These calculated values have been blurred a little, so none is exact.

The metastable E(1+/0) - E_VBM obtained with approximate r2SCAN for interstitial H next to interstitial O in beta-Si3N4 (P63/m) is about -0.14 eV.
Within approximate r2SCAN, the metastable E(6+/5+) - E_VBM for a substitutional C impurity at the O site complexed with a substitutional C impurity at the O site (C_O–C_O) in α-aluminum oxide (R-3c) (remark: C_O–C_O(+6) may not be converged; a level of C_O–C_O may be missing) comes to 0.70 eV.
Estimated metastable E(0/1−) - E_VBM for a substitutional Mg impurity at the Zn site complexed with an In vacancy (Mg_Zn–V_In) in InGaZnO4 (IGZO) (P2/m, an ordered alloy) (remark: the host may rearrange around Mg_Zn–v_In(0); Mg_Zn–v_In can rearrange into a lower defect) (approximate HSE06): about 1.3 eV.
The metastable E(1+/0) - E_VBM obtained with approximate HSE06 for a substitutional N impurity at the O site complexed with a substitutional Ta impurity at the Zr site (N_O–Ta_Zr) in m-zirconium dioxide is about 1.72 eV.
Entry for C on O's site next to interstitial H in HfO2 (Pca21) (remark: the host may rearrange around C_O–H_i(+7); C_O–H_i(+7) may not be converged): approximate HSE06 metastable E(7+/6+) - E_VBM = 2.70 eV.
With exchange and correlation described by approximate r2SCAN, the metastable E(2+/1+) - E_VBM for a substitutional Be impurity at the In site complexed with a P vacancy (Be_In–V_P) in ZB indium(III) phosphide is 0.4 eV.
Our approximate r2SCAN estimate of the metastable E(0/1−) - E_VBM for a substitutional S impurity at the O site complexed with a Zn vacancy (S_O–V_Zn) in wurtzite zinc(II) oxide (P63mc) (remark: S_O–v_Zn can rearrange into a lower defect) is about 1.12 eV.
Note that the approximate PBE0 metastable E(2+/1+) - E_VBM for N on O's site in rutile SnO2 (P42/mnm) is 1.08 eV.
The short answer is that the approximate r2SCAN metastable E(1+/0) - E_VBM for a substitutional Hf impurity at the Y site complexed with an Y vacancy (Hf_Y–V_Y) in C-type yttria (remark: the host may rearrange around Hf_Y–v_Y(+1)) is about 0.80 eV.
Property: metastable E(3+/2+) - E_VBM; system: a P vacancy (V_P) in zinc-blende indium(III) phosphide (F-43m); approximate r2SCAN value: about 0.30 eV.
Turning to a substitutional C impurity at the O site (C_O) in m-hafnia, the approximate r2SCAN metastable E(1−/2−) - E_VBM amounts to 2.1 eV.
Q: What is the approximate r2SCAN metastable E(0/1−) - E_VBM for C on O's site next to Zr on Hf's site in HfO2 (Pca21)? A: 2.2 eV.
Our approximate r2SCAN estimate of the metastable E(1−/2−) - E_VBM for a substitutional Ba impurity at the Hf site complexed with a substitutional Sr impurity at the Hf site (Ba_Hf–Sr_Hf) in monoclinic hafnia is 1.38 eV.
Applied to a substitutional Mg impurity at the Hf site complexed with a substitutional Ta impurity at the Hf site (Mg_Hf–Ta_Hf) in polar orthorhombic hafnia (Pca21), approximate r2SCAN gives the metastable E(2−/3−) - E_VBM as 4.90 eV.
